Surrogate-model predictions

ZrTe(101̄0)/Pd₇Se₂(001) junction by ML-predicted r²SCAN+rVV10 -> work of separation per unit area 1.45 J/m2
Zr₅Si₃(101̄0)/LaPt₂(100) junction by ML-predicted r²SCAN+rVV10 -> work of separation per unit area 3.23 J/m2
P63/mmc Os(10-11) on Pbcn Mo2C(010) by ML-predicted r²SCAN+rVV10 -> work of separation per unit area 5.46 J/m2
PtGe₂(110)/VTc(110) junction by ML-predicted r²SCAN+rVV10 -> work of separation per unit area 3.31 J/m2
Cr(110)/Ta₃B₂(111) junction by ML-predicted r²SCAN+rVV10 -> work of separation per unit area 4.48 J/m2
NbPd₃(001)/Cu₃Sn(001) junction by ML-predicted r²SCAN+rVV10 -> work of separation per unit area 3.34 J/m2
CaCrO₄(100)/HfS₂(0001) junction by ML-predicted r²SCAN+rVV10 -> work of separation per unit area 0.29 J/m2
IrO₂(110)/SiC(110) [F4̄3m] junction by ML-predicted r²SCAN+rVV10 (remark: this method failed a lab check: work of separation) -> work of separation per unit area 3.56 J/m2
In(001)/LaH₂(110) junction by ML-predicted r²SCAN+rVV10 -> work of separation per unit area 1.34 J/m2
Im-3m Fe(100) on I-42d CuGaS2(110) by ML-predicted r²SCAN+rVV10 (remark: this method failed a lab check: work of separation) -> work of separation per unit area 1.91 J/m2
tetragonal MoO₂(100)/YTaO₄(001) junction by ML-predicted r²SCAN+rVV10 (remark: this method failed a lab check: work of separation) -> work of separation per unit area 1.58 J/m2
Fm-3m Ca(100) on Fm-3m Pt(111) by ML-predicted r²SCAN+rVV10 -> work of separation per unit area 3.46 J/m2
Fm-3m Rb2S(110) on Fm-3m Rb2Se(110) by ML-predicted r²SCAN+rVV10 -> work of separation per unit area 0.61 J/m2
CoAl(110) deposited on MnP-structured NiGe(011) by ML-predicted r²SCAN+rVV10 (remark: this method has passed no lab check, and failed one on pairs that react) -> interface separation energy 2.65 J/m2
Sn(100)/ScNiSb(110) junction by ML-predicted r²SCAN+rVV10 (remark: this method failed a lab check: work of separation) -> work of separation per unit area 1.46 J/m2
ThNi₂(0001)/Nb₂C(011) junction by ML-predicted r²SCAN+rVV10 -> work of separation per unit area 3.98 J/m2
TiTc(110)/VTc(110) junction by ML-predicted r²SCAN+rVV10 -> work of separation per unit area 6.54 J/m2
BiInO₃(010)/BiSe₂(100) junction by ML-predicted r²SCAN+rVV10 -> work of separation per unit area 1.07 J/m2
P4/mmm FePt(001) on Pnma LaGaO3(110) by ML-predicted r²SCAN+rVV10 (remark: this method failed a lab check: work of separation) -> work of separation per unit area 1.55 J/m2
Co₂MnGe(110)/ilmenite-type CaSnO₃(101̄4) junction by ML-predicted r²SCAN+rVV10 (remark: this method failed a lab check: work of separation) -> work of separation per unit area 1.85 J/m2
Hf₃Si₂(110)/cubic HfO₂(110) junction by ML-predicted r²SCAN+rVV10 (remark: this method failed a lab check: work of separation) -> work of separation per unit area 2.56 J/m2
Rh(100)/Mo(111) junction by ML-predicted r²SCAN+rVV10 -> work of separation per unit area 5.12 J/m2
PdCoO₂(011̄5)/PdGa(100) junction by ML-predicted r²SCAN+rVV10 -> work of separation per unit area 2.46 J/m2
Ni₃Si(111)/YSe(100) junction by ML-predicted r²SCAN+rVV10 -> work of separation per unit area 2.26 J/m2
Ru(0001) deposited on Ti-ended 211 MAX-structured Ti₂SnC(0001) by ML-predicted r²SCAN+rVV10 (remark: this method has passed no lab check, and failed one on pairs that react) -> interface separation energy 5.59 J/m2
RbHoSe₂(101̄4)/BaTe₃(100) junction by ML-predicted r²SCAN+rVV10 -> work of separation per unit area 0.4 J/m2
MgF₂(110)/BaH₂(011) junction by ML-predicted r²SCAN+rVV10 -> work of separation per unit area 0.85 J/m2
Ir(100)/Rb₂S(111) junction by ML-predicted r²SCAN+rVV10 (remark: this method failed a lab check: work of separation) -> work of separation per unit area 0.55 J/m2
ScAl₃(111)/WC(101̄1) junction by ML-predicted r²SCAN+rVV10 -> work of separation per unit area 3.65 J/m2
Nb₃Ge(111)/V₂O₅(001) junction by ML-predicted r²SCAN+rVV10 (remark: this method failed a lab check: work of separation) -> work of separation per unit area 3.89 J/m2
Fe(110) deposited on rock salt-structured ZrC(001) by ML-predicted r²SCAN+rVV10 (remark: this method has passed no lab check, and failed one on pairs that react) -> interface separation energy 3.16 J/m2
P63/mmc Co(0001) on Pm-3n V3Ge(111) by ML-predicted r²SCAN+rVV10 -> work of separation per unit area 4.26 J/m2